Estimates, from a fitted model

# ML-estimated thermal conductivity [W m⁻¹ K⁻¹]; ML-estimated linear thermal expansion coefficient [10⁻⁶/K]
CoNbO: 14.1 9.4
Dy2O7Zr2: 1.94 8.7
CsHgSbSe2.7S0.3: 0.291 24.0
LiY0.2Lu0.8F4: 3.81 14.1
Al2Ca3Ce4S12: 1.24 12.2
CuF13RbZn3Zr: 1.70 12.3
SnSe0.91S0.09 [Pnma]: 1.18 16.0
Sn0.303Ge0.707Te: 1.08 15.2
Rb2Te4Hg3: 0.349 24.7
BrO4Tl: 1.38 35.8
Al2S5Si: 3.05 11.0
AgAlHg2Se4: 0.499 4.8
La12N14Se9Si6: 3.12 8.8
CeTe1.8O0.05: 1.55 15.6
MgSc2TlAg9S9: 0.329 16.7
Nd2Si2Te7 [P41]: 0.63 14.2
As1.25P0.75Te3: 0.89 18.8
Hg2Bi2Se5: 0.60 16.7
O4Rh3: 16.1 6.6
BaH2Mg3O5: 2.66 13.5
Mg2AlOsO6 [P21/c]: 4.99 7.6
Fe0.1Ti0.9N0.97O0.23: 7.6 9.1
As3Co2S3: 11.4 9.7
CsHoCdSe3: 0.84 19.1